A fitted model's guesses for possibly hypothetical materials (not calculations):

[ML-r2SCAN meta-GGA] Ba1 Ir2 O5(10-3) surface (P2_1/c, no. 14): surface energy = 1.1 J m-2
[ML-r2SCAN meta-GGA] O5 Ta2 Zn1(101) surface (P2_1/c, no. 14): surface energy = 0.9 J m-2